A fitted model's guesses for real and hypothetical materials (not calculations)

Task: estimate the ML-DFT (r2SCAN) result for Y2TiN3 (I4/mmm).
Answer: ΔHf -1.79 eV/atom

Q: What does ML-DFT (r2SCAN) give for the YAu3O3 (100) surface (P1)?
A: The surface energy is 0.72 J/m^2.

Task: estimate the ML-DFT (r2SCAN) result for tellurium in copper at 550 K.
Answer: Gibbs free energy of grain boundary segregation -0.95 eV

Q: What does ML-DFT (r2SCAN) give for CaZn6Al (P4/mmm)?
A: The bulk modulus B0 is 70 GPa.

Q: What does ML-HSE06+SOC give for the AlxGa1−xN (x = 0.125)/InxAl1−xN (x = 0.1875) heterojunction, coherently strained to (0001)-oriented ZnO (remark: this method failed a lab check)?
A: The conduction band offset Ec(In0.1875Al0.8125N) − Ec(Al0.125Ga0.875N) is 0.26 eV.

Q: What does ML-DFT (r2SCAN) give for the AgPtWO6 (001) surface (C2/c) (from the bulk band edges)?
A: The ionization energy is 6.22 eV.

Q: What does ML-r2SCAN+rVV10 with HSE06 band edges give for TiN(001) on top of LaInO3(001)?
A: The n-type Schottky barrier height is 0.85 eV.

Task: estimate the ML-hybrid DFT (HSE06) result for the SnRuTe (010) surface (P21/c) (from the bulk band edges).
Answer: ionization energy 5.05 eV

Q: What does ML-r2SCAN+rVV10 give for amorphous Bi55Nb32Si13 oxide (remark: a learned potential made the glass)?
A: The per-atom formation energy is -2.17 eV/atom.

Q: What does ML-r2SCAN+rVV10 give for the (111) surface of SrCdNi2Te3 (C2/m)?
A: The ionization energy is 4.31 eV.

Task: estimate the ML-r2SCAN+rVV10 result for Cu(111) on top of BaSO4(001) (remark: this method failed a lab check).
Answer: separation work 0.45 J/m^2

Q: What does ML-DFT (r2SCAN) give for CaMgSc2 (P4/mmm)?
A: The ΔHf is 0.08 eV/atom.

Q: What does ML-hybrid DFT (HSE06) give for amorphous Ge26Se74 (remark: a learned potential made the glass)?
A: The predicted bandgap energy with band tails omitted is 2.39 eV.

Task: estimate the ML-DFT (r2SCAN) result for amorphous 45.3HfO2-44.2ZrO2-10.5Y2O3 (mol%) (remark: a learned potential made the glass).
Answer: DC dielectric constant 21.2

Q: What does ML-DFT (r2SCAN) give for the (102) surface of Ti2SnPt (P4/mmm)?
A: The surface energy is 1.43 J/m^2.

Task: estimate the ML-DFT (r2SCAN) result for a film of Er3Si5 on ZnO(0001).
Answer: interface energy -4.85 J/m^2

Task: estimate the ML-r2SCAN+rVV10 with HSE06 band edges result for Pm-3m TmMg(100) on Cmc21 Si2N2O(110) (remark: this method failed a lab check; 4f levels left out).
Answer: n-type Schottky barrier height 2.82 eV

Q: What does ML-r2SCAN with HSE06's shift give for amorphous Pb34S60Te6 (remark: a learned potential made the glass; this method failed a lab check)?
A: The predicted optical band gap Eg from the Tauc plot is 1.39 eV.

Task: estimate the ML-r2SCAN+rVV10 with HSE06 band edges result for Ca on Cd's site in Cd4Te3Se (P-43m) (remark: further charges may be stable).
Answer: (1+/0) charge transition level above the VBM 0.01 eV

Task: estimate the ML-hybrid DFT (HSE06) result for the (11-1) surface of MgSn2O5 (P-1) (from the bulk band edges).
Answer: ionization energy 8.36 eV

Task: estimate the ML-vdW-DF3-opt2 result for RbSr(NH)(NH2) (P21/m).
Answer: ΔHf -0.54 eV/atom

Q: What does ML-DFT (r2SCAN) give for Gd8Cr7CoS16O8 (Cc) (calculated at 300 K)?
A: The lattice thermal conductivity κl in the absence of isotopic disorder is 3.07 W/m-K.

Q: What does ML-r2SCAN+rVV10 with HSE06 band edges give for Sr2Ta2O7(010) covered by rhombohedral InSe(0001)?
A: The valence band offset Ev(InSe) − Ev(Sr2Ta2O7) is 1.67 eV.

Task: estimate the ML-r2SCAN with hybrid band edges result for amorphous ZnZrO3 on 4H-SiC (remark: a learned potential made the glass; this method failed a lab check).
Answer: conduction band offset Ec(ZnZrO3) − Ec(4H-SiC) -0.13 eV